Estimates, from a fitted model

Columns: ML-estimated coefficient of thermal conductivity [W/m·K]; ML-estimated polycrystalline shear modulus [GPa]; ML-estimated θ_D [kelvin]; ML-estimated volume per atom V₀ [Å³]; ML-estimated melting point [kelvin]
TiIrSi: 6.5 110 372 14.41 2247
CaH$_4$SeO$_6$: 1.37 16.9 357 10.94 712
K3Rb4P7S18: 1.05 7.0 179 26.9 718
Ga0.82B0.18N: 14.8 126 665 10.49 1928
GaTlS$_3$: 0.95 14.9 199 24.7 915
Zn2.64Si0.95Te2Ge0.05 [P63/mmc]: 2.33 23.8 231 24.7 1063
CoMn$_4$TeO$_{12}$: 5.2 88 574 10.25 1416
ZnCsH$_3$: 1.50 9.2 189 19.39 548
Sr3Ga0.4In0.6Sb3: 0.89 21.0 209 33.6 1362
Ca3YB3O9: 2.71 45.8 533 12.18 1758
MnCrO$_2$: 6.5 58 481 10.89 2028
Nb$_4$GeTe$_4$: 1.21 32.7 228 24.6 1564
CdS3: 1.61 17.0 231 22.2 876
Tc$_4$Ce$_3$O$_{20}$: 2.53 21.5 282 16.09 1041
Gd3In5Se12: 0.82 22.8 205 26.0 1306
P7N12O2: 13.5 64 653 12.39 1142
CdK$_4$F$_6$: 1.91 16.7 292 18.00 1099
Gd2Ti2Mn4Si2O15: 1.85 67 504 11.52 1671
Nd$_2$InGe$_{1.7}$Si$_{0.3}$: 10.2 35.2 246 24.1 1458
MnBiO: 5.3 21.5 173 18.69 1109
Ba$_3$P: 3.99 4.99 105 51.0 991
NaLuW$_2$O$_8$ [C2/c]: 2.86 41.0 315 12.20 1531
Ta$_5$Na$_3$S$_{14}$: 1.36 19.3 215 21.4 1249
SmSb3Br12: 0.357 7.0 127 34.3 516
Al5O15Sm3Y2: 4.35 118 628 10.51 2092
LiBaAsO4: 2.46 33.0 361 14.45 1496
CrLiSe2: 1.75 32.9 286 18.20 1345
Nb$_2$Rb$_5$S$_4$Br$_9$: 0.51 7.1 141 32.1 775
LuMn$_3$S [Pmmn]: 5.1 60 323 15.70 1619
BiCsTe$_2$: 0.57 14.4 145 40.3 1031
Al$_{0.09}$In$_{0.91}$As: 8.2 29.4 249 27.4 1171
CuTlI$_3$: 0.384 7.5 112 34.9 626